Surrogate-model predictions

{"formula": "body-centered tetragonal In(001) on a TiO2(112) [I4_1/amd] substrate", "xc": "surrogate r2SCAN+rVV10", "remark": "this method failed a lab check: work of separation", "work of separation [J/m²]": 0.56}
{"formula": "MAX-phase Ti2GaN(0001) on a trigonal Co2AlSi2(0001) substrate", "xc": "surrogate r2SCAN+rVV10", "work of separation [J/m²]": 4.59}
{"formula": "tetragonal Sn(110) on a rhombohedral CaGa2As2(10-14) substrate", "xc": "surrogate r2SCAN+rVV10", "remark": "this method failed a lab check: work of separation", "work of separation [J/m²]": 0.8}
{"formula": "Cmcm SrSn(001) on Fm-3m ZrN(100)", "xc": "surrogate r2SCAN+rVV10", "work of separation [J/m²]": 1.14}
{"formula": "tetragonal Bi2O2Te(103) on a tetragonal RbN3(112) substrate", "xc": "surrogate r2SCAN+rVV10", "work of separation [J/m²]": 0.4}
{"formula": "R-3m La2GeI2(0001) on F-43m AlSb(111)B", "xc": "surrogate r2SCAN+rVV10", "work of separation [J/m²]": 0.22}
{"formula": "rutile RuO2(101) on a L12 CuAu3(100) substrate", "xc": "surrogate r2SCAN+rVV10", "work of separation [J/m²]": 1.66}
{"formula": "P3121 GeO2(10-11) on Fm-3m RbBr(110)", "xc": "surrogate r2SCAN+rVV10", "work of separation [J/m²]": 0.65}
{"formula": "hexagonal Ru(0001) on a rhombohedral KErS2(0001) substrate", "xc": "surrogate r2SCAN+rVV10", "remark": "this method failed a lab check: work of separation", "work of separation [J/m²]": 0.45}
{"formula": "P63/mmc C(0001) on Fm-3m LuN(100)", "xc": "surrogate r2SCAN+rVV10", "remark": "this method failed a lab check: work of separation", "work of separation [J/m²]": 0.47}
{"formula": "cubic CoSi(111) on a chalcopyrite MgGeAs2(100) substrate", "xc": "surrogate r2SCAN+rVV10", "remark": "this method failed a lab check: work of separation", "work of separation [J/m²]": 2.52}
{"formula": "Be(0001) on ZrO2(001) (tetragonal zirconia structure)", "xc": "surrogate r2SCAN+rVV10", "remark": "this method failed a lab check: a work of adhesion's change between two substrates", "work of separation [J/m²]": 1.02}
{"formula": "R-3m Cs2O(0001) on F-43m InAs(111)A", "xc": "surrogate r2SCAN+rVV10", "work of separation [J/m²]": 0.38}
{"formula": "BeAl2O4(101) (olivine type)/Ni(001) interface", "xc": "surrogate r2SCAN+rVV10", "remark": "this method failed a lab check: a work of adhesion's change between two substrates", "work of separation [J/m²]": 1.58}
{"formula": "Fm-3m SrCl2(111) on P63/mmc Na3P(0001)", "xc": "surrogate r2SCAN+rVV10", "work of separation [J/m²]": 0.44}
{"formula": "hexagonal Be(0001) on a hexagonal perovskite Ba5Nb4O15(0001) substrate", "xc": "surrogate r2SCAN+rVV10", "remark": "this method failed a lab check: work of separation", "work of separation [J/m²]": 0.51}
{"formula": "Pm-3m PdCu3(100) on Pm-3m CsAu(100)", "xc": "surrogate r2SCAN+rVV10", "remark": "this method failed a lab check: work of separation", "work of separation [J/m²]": 1.46}
{"formula": "tetragonal Ta5Ge3(110) on a MAX-phase V2GaC(0001) substrate", "xc": "surrogate r2SCAN+rVV10", "work of separation [J/m²]": 5.24}
{"formula": "cubic YPt3(100) on a triclinic HfZrO4(001) [baddeleyite (001)] substrate", "xc": "surrogate r2SCAN+rVV10", "remark": "this method failed a lab check: work of separation", "work of separation [J/m²]": 1.65}
{"formula": "P21/c BaO2H2(001) on Pmn21 Cu2MgSiSe4(010)", "xc": "surrogate r2SCAN+rVV10", "work of separation [J/m²]": 0.39}
{"formula": "rhombohedral RbLaS2(0001) on an orthorhombic Ag3AsS4(010) substrate", "xc": "surrogate r2SCAN+rVV10", "work of separation [J/m²]": 0.26}
{"formula": "C2/m Pt3Si(11-1) on Pm-3m ThRh3(100)", "xc": "surrogate r2SCAN+rVV10", "work of separation [J/m²]": 3.96}
{"formula": "TaN(10-10) [P-62m] on an orthorhombic Hf3AlN(001) substrate", "xc": "surrogate r2SCAN+rVV10", "work of separation [J/m²]": 4.22}
{"formula": "cubic AlSb(110) on a zircon-type CaCrO4(100) substrate", "xc": "surrogate r2SCAN+rVV10", "work of separation [J/m²]": 0.94}